Calculated results with some random noise added

Formula, Space group, System, Functional, Remark, Result
LiTaO3, R3c, "diffusing C interstitials carrying total charge +4, rhombohedral", approximate r2SCAN, "In r2SCAN a form with the displaced host atom further from the guest, or the host further rearranged, lies up to 0.2 eV below the lowest compact form", migration barrier (in all three dimensions) 1.36 eV
GeO2, -, "Cu(i) in charge state +1, α-quartz", approximate r2SCAN, -, migration enthalpy (along [0 0 1]) 0.16 eV